Surrogate-model predictions

formula; theory; remark; work of separation [J/m²]
cubic CsBr(100)/cubic AlSb(100) stack; surrogate r²SCAN+rVV10; -; 0.9
Fm-3m HoS(100) on I41/a CaZnF4(001); surrogate r²SCAN+rVV10; this method failed a lab check: work of separation; 1.5
orthorhombic Ni3B(010)/rhombohedral Ti2O3(0001) stack; surrogate r²SCAN+rVV10; -; 3.5
Ni(001) on B-ended NbB2(0001) (aluminium diboride structure); surrogate r²SCAN+rVV10; this method has passed no lab check, and failed one on pairs that react; 5
trigonal CaZn2As2(10-11)/trigonal BaMg2As2(0001) stack; surrogate r²SCAN+rVV10; -; 0.9
cubic Na(100)/hexagonal RhTe(10-10) stack; surrogate r²SCAN+rVV10; -; 1.2
cubic Pd3Sn(111)/rhombohedral La4Ti3O12(0001) stack; surrogate r²SCAN+rVV10; this method failed a lab check: work of separation; 1
cubic CoSi2(110)/cubic YbIn(111) stack; surrogate r²SCAN+rVV10; -; 2.5
hexagonal TaB2(0001)/cubic K2Pt(111) stack; surrogate r²SCAN+rVV10; this method failed a lab check: work of separation; 0.9
cubic PtIn2(110)/trigonal SiTe2(01-11) stack; surrogate r²SCAN+rVV10; -; 1
Li(110) on MoB2(01−12) (rhombohedral MoB2 structure); surrogate r²SCAN+rVV10; this method has passed no lab check, and failed one on pairs that react; 3
Cmcm TaB(010) on Pnma GaO2H(100); surrogate r²SCAN+rVV10; this method failed a lab check: work of separation; 2.5
tetragonal TaNi2(112)/hexagonal WC(10-10) stack; surrogate r²SCAN+rVV10; -; 5.2
cubic TbAs(100)/tetragonal In(101) stack; surrogate r²SCAN+rVV10; -; 0.8
tetragonal PdHg(101)/orthorhombic Ru5Si3(100) stack; surrogate r²SCAN+rVV10; -; 2.8
cubic BP(110)/monoclinic Y2SiO5(20-1) stack; surrogate r²SCAN+rVV10; -; 1.5
cubic Pt(100)/cubic Ir(111) stack; surrogate r²SCAN+rVV10; -; 4.7
hexagonal AuSn(10-11)/cubic NdTe(100) stack; surrogate r²SCAN+rVV10; -; 1.4
tetragonal Hf3Si2(110)/orthorhombic Sr2Nb2O7(010) stack; surrogate r²SCAN+rVV10; this method failed a lab check: work of separation; 2.2
cubic AgBr(100)/cubic CsF(100) stack; surrogate r²SCAN+rVV10; -; 0.3
cubic PrCd(111)/hexagonal MnAs(10-10) stack; surrogate r²SCAN+rVV10; -; 2.1
Fm-3m NdSe(100) on R32 Ni3Se2(10-11); surrogate r²SCAN+rVV10; -; 1.7
orthorhombic CuTe(001)/monoclinic PbTi3O7(100) stack; surrogate r²SCAN+rVV10; this method failed a lab check: work of separation; 0.3
Pm-3n Nb3Sn(110) on I4/mmm CsAuCl3(112); surrogate r²SCAN+rVV10; this method failed a lab check: work of separation; 2.8